Estimates, from a fitted model

compound | ML-estimated specific electrical resistance [μΩ cm]
Al$_{2}$NTa$_{3}$ is 101
B$_{2}$CCo$_{2}$Lu is 43.7
C$_{6}$K is 18.8
Si2Pd is 36.9
Al$_{2}$CTa$_{3}$ is 87
hexagonal AlSn$_{6}$V$_{6}$ [P6/mmm, no. 191] is 157
SrB$_{2}$ (strontium diboride) is 40.3
Be$_{0.97}$Te$_{0.03}$ is 14.4
hexagonal ErLiSn [P-62m, no. 189] is 66
SrMoS3 [Pm-3m] is 119
CeNiSb is 172
rhombohedral Ge$_{0.05}$As$_{0.95}$ [R-3m, no. 166] is 86
AgCuSb is 21.8
La0.78Lu0.22As is 252
Zr$_{0.3}$Nb$_{0.7}$B$_{2}$ is 12.2
tetragonal Te$_{4}$Ti [P4/mcc, no. 124] is 87